Estimates, from a fitted model

compound | ML-estimated volume per atom [Å³]
NpP2 = 19.0
ThAgH8C2NCl6 = 16.2
Ag3NaNp4H4Cr4O26 = 13.5
AgNpS2O8 (space group No. 14) = 13.6
Ac6NiH10Cl = 18.1
ThHf2F12 = 14.0
Rb2UAs2O9 = 17.7
Bi2ThP2O8 = 15.2
YbU4S5O4 = 17.7
K2UPt3Se6 = 26
Na2UZn4Ge4O16 = 13.9
Ba4GdPaMo6O26 = 15.3
BMnU = 13.5
ThH6C2Te5N = 21
KUCrH3O8 = 13.6
PoGe9Rh2 = 19.3
UGaPt = 19.6
U3Mn2Zn6 = 17.7
UIn3Ni2 = 19.4
NpC = 16.0
Cs2Th7Se15 = 29
Th3O7 = 14.5
NpMn4Co3O12 = 10.8
Pu2Cu2Pb = 22
Ca6Ho2U3P6O33 = 13.5
Th4MgIr = 28
ThBr3O8 = 16.5
La11U4S22 = 24
UBi6O12 = 15.9
PaPb2Se2BrO8 = 17.2
PuV2In7 = 22
ThAlNi0.97Pt0.03 = 19.7